# ML estimates for materials that may not exist

At the ML-r2SCAN with HSE06's shift level, melt-quenched amorphous Zr₀.₆₈Si₀.₃₂O₂ (remark: a learned potential made the glass; this method failed a lab check) shows a predicted Tauc bandgap Eg of 5.3 eV.